formula & space group & functional & result \\
\hline
ZnFe$_2$Sc$_3$ (10$\bar{1}$1) & P$\bar{6}$m2 & an ML model of the study of adsorption in HSE06+D4 (starting from r²SCAN's structures) & adsorption energy ΔE_C calculated with HSE06+D4 1.0 eV \\
Fe$_2$In$_4$K$_2$S$_5$ & Cmmm & ML-r²SCAN & predicted E$_{gap}$ 0.0 eV \\